Calculated results with some random noise added

| Compound | Symmetry | System | Method | Remark | Result |
|---|---|---|---|---|---|
| silicon | - | Si vacancy as a nearest neighbour of one S atom in place of a host Si atom | approximate HSE06 | - | energy released by the reaction S_Si(0) + v_Si(-1) → S_Si–v_Si(-1) 2.09 eV |
| wurtzite GaN | - | one P atom in place of a host N atom as a nearest neighbour of Sc on the Ga sublattice | approximate HSE06 | P_N–Sc_Ga(+6) can rearrange into a lower defect; P_N–Sc_Ga(+6) may not be converged | binding energy for P_N(+1) + Sc_Ga(0) + 5 h⁺ → P_N–Sc_Ga(+6) -0.01 eV |
| monoclinic HfO2 | - | W replacing a Hf atom beside Sc at a Hf site | approximate HSE06 | - | complex binding energy with E_F at mid-gap 0.03 eV |
| m-ZrO2 | - | complex of substitutional Al on the Zr sublattice and a Mg atom occupying a Zr site | approximate HSE06 | the host may rearrange around Al_Zr–Mg_Zr(-1) | binding energy for Al_Zr(-1) + Mg_Zr(0) → Al_Zr–Mg_Zr(-1) 1.7 eV |
| 4H-SiC | P63mc | C interstitial as a nearest neighbour of Ti on the Si sublattice | approximate HSE06 | - | location of ε(+2/0) above the valence band edge 1.51 eV |
| α-quartz SiO2 | - | nearest-neighbor pair of a H interstitial and C substituting for O | approximate HSE06 | - | thermodynamic 0/-1 level above the valence band 5.05 eV |